| crystal | symmetry | system | theory | result |
|---|---|---|---|---|
| WCu | P4/nmm, No. 129 | (0 0 1) slab | ML-r2SCAN | adsorption energy of OH calculated with the r²SCAN functional -0.84 eV |
| IrCu4Zn4 | I4/mmm, No. 139 | (0 0 1) slab | ML-RPBE | RPBE adsorption energy of OH -0.12 eV |
| SrCu6O8 | Fm-3m, No. 225 | (1 1 1) slab | an ML model of the study of adsorption in HSE06+D4 (starting from r²SCAN's structures) | HSE06+D4 adsorption energy of hydrogen -1.90 eV |
| TlDy3Te2 | Immm, No. 71 | (1 0 0) slab | ML-r2SCAN | hydrogen adsorption energy calculated with the r²SCAN functional -0.27 eV |
| Ca2MgNi2 | P4/mbm, No. 127 | (2 1 1) slab | an ML model of the study of adsorption in HSE06 (starting from r²SCAN's structures) | E_ads(H) from HSE06 -0.75 eV |
| FeSb3TeRu | C2/m, No. 12 | (1 0 -1) slab | ML-RPBE | RPBE adsorption energy of CO -1.24 eV |
| Ba3Rh4Ga7 | Immm, No. 71 | (1 2 3) slab | ML-RPBE | RPBE adsorption energy of OH -0.94 eV |
| Ta4CoAs | I422, No. 97 | (1 1 0) slab | ML-RPBE | RPBE adsorption energy of OH -1.77 eV |
| BaSiSeS2 | Pnma, No. 62 | (0 0 1) slab | ML-RPBE | ΔE_S (RPBE) 0.76 eV |
| Ca2MnP2 | Ibam, No. 72 | (1 1 0) slab | ML-r2SCAN | adsorption energy of OH calculated with the r²SCAN functional -1.21 eV |
| YAgIn | P-6m2 | (11-20) surface | an ML model of the study of adsorption in HSE06+D4 (starting from r²SCAN's structures) | HSE06+D4 adsorption energy of hydrogen -0.81 eV |
| CaLaRh2 | P4/mmm | (114) surface | ML-r2SCAN | oxygen adsorption energy calculated with the r²SCAN functional -1.57 eV |
| AgGa4 | Imma, No. 74 | (0 1 1) slab | ML-r2SCAN | adsorption energy of H2O calculated with the r²SCAN functional -0.28 eV |
| TiPdSi | F-43m, No. 216 | (1 0 0) slab | ML-r2SCAN | hydrogen adsorption energy calculated with the r²SCAN functional -0.48 eV |
| Rh8SbTe2 | Immm | (001) surface | ML-r2SCAN | hydrogen adsorption energy calculated with the r²SCAN functional -0.70 eV |
| ZrGa4FeRe9C6 | Cmmm, No. 65 | (1 3 1) slab | an ML model of the study of adsorption in HSE06+D4 (starting from r²SCAN's structures) | adsorption energy E_ads of COOH calculated using HSE06 with the D4 dispersion correction -2.06 eV |
| InWO3 | I4mm | (100) surface | an ML model of the study of adsorption in HSE06 (starting from r²SCAN's structures) | OH adsorption energy (HSE06) -0.76 eV |
| Sc4SiON2 | P63/mmc, No. 194 | (10-12) slab | an ML model of the study of adsorption in HSE06 (starting from r²SCAN's structures) | E_ads(S) from HSE06 -3.30 eV |
| Ba3PtIn2 | C2/c, No. 15 | (3 1 0) slab | ML-r2SCAN | adsorption energy of CO calculated with the r²SCAN functional -1.47 eV |
| Pt3ZrO8 | C2/c, No. 15 | (1 1 0) slab | an ML model of the study of adsorption in HSE06 (starting from r²SCAN's structures) | E_ads(O) from HSE06 2.50 eV |
| Zr2PbC | P63/mmc | (11-21) surface | an ML model of the study of adsorption in HSE06+D4 (starting from r²SCAN's structures) | HSE06+D4 adsorption energy of sulfur -3.20 eV |
| Pd7SnGe2 | I4/mmm, No. 139 | (1 1 8) slab | ML-RPBE | ΔE_N (RPBE) 1.33 eV |
| Ba2Pd3PtTl2N2 | Pm | (001) surface | ML-RPBE | ΔE_O (RPBE) 0.70 eV |
| holmium digallide (HoGa2) | P6/mmm, No. 191 | (10-11) slab | ML-RPBE | ΔE_O (RPBE) -1.46 eV |
| MgSiP2 | I-42d | (110) surface | an ML model of the study of adsorption in HSE06+D4 (starting from r²SCAN+rVV10's structures) | HSE06+D4 adsorption energy of hydrogen -0.02 eV |
| Pd2N2Mn | C2/c, No. 15 | (1 1 -1) slab | an ML model of the study of adsorption in HSE06 (starting from r²SCAN+rVV10's structures) | CO adsorption energy (HSE06) -1.29 eV |
| SrSc2Cu9 | R-3m, No. 166 | (0001) slab | an ML model of the study of adsorption in HSE06 (starting from r²SCAN's structures) | OH adsorption energy (HSE06) -1.48 eV |
| Cu4RhTaAl4 | R3m, No. 160 | (11-20) slab | ML-r2SCAN | sulfur adsorption energy calculated with the r²SCAN functional -2.47 eV |
| PdSnSb | P213, No. 198 | (1 0 0) slab | an ML model of the study of adsorption in HSE06+D4 (starting from r²SCAN's structures) | adsorption energy E_ads of CO calculated using HSE06 with the D4 dispersion correction -0.51 eV |
| Ti8Ni8GeRh6 | P-3m1, No. 164 | (01-14) slab | ML-RPBE | RPBE adsorption energy of OH -1.43 eV |
| Ca2Hf3Ir2C5 | C2/m, No. 12 | (1 1 0) slab | an ML model of the study of adsorption in HSE06 (starting from r²SCAN's structures) | E_ads(O) from HSE06 -1.48 eV |
| CeGeTe | Pbca, No. 61 | (0 1 0) slab | ML-RPBE | ΔE_H (RPBE) 0.15 eV |